Estimates, from a fitted model

For each compound: ML-estimated mean atomic volume [Å³ per atom]; ML-estimated highest zone-center phonon frequency [cm⁻¹]; ML-estimated energy of formation [eV/atom]; ML-estimated temperature of fusion [K]
Li2PtS3 (C2/c), 16.9 404 -0.90 1100
C2H5PSe3Sn, 17.3 2911 -0.05 530
TlAsH2O9Cl2, 14.1 2051 -0.56 440
DyPd4B8 (I4/mmm), 10.4 933 -0.38 1900
Mg2NiCuO4, 9.4 612 -2.05 1900
C5H6NaClN4Se6 (P-1), 16.4 3119 -0.02 480
RbCo2B2O3F5, 13.0 1237 -2.55 1000
B6H13S3N4, 10.5 3076 -0.40 480
NH5LaC5O9Se2, 12.5 3025 -1.12 580
Na3Ca2NbO6, 12.7 643 -2.74 1900
ScH6C5O7, 10.4 3150 -1.08 540
BaCeTlTe3, 38 154 -1.47 1400
LaBi2BrO4, 18.2 508 -2.10 1400
ErMgTe2O8, 12.2 817 -2.14 1600
Ca6Mn11Ga2O26, 10.7 715 -2.45 1900
PrOF, 15.2 439 -4.16 2300
Nd2MgIrO6, 12.1 676 -2.79 1900
EuCuS0.1Se0.9F, 18.0 295 -2.25 1500
SrGeAs2O8, 13.1 961 -1.99 1400
SrTiSi2S7, 22 608 -1.29 1200
C3H3N2NaO3S, 11.7 3009 -0.69 520
Sr5H6BrN3O3, 15.5 2864 -1.58 1100
CuSb2F12, 13.7 739 -2.26 580
K3HoO3, 20 491 -2.35 1400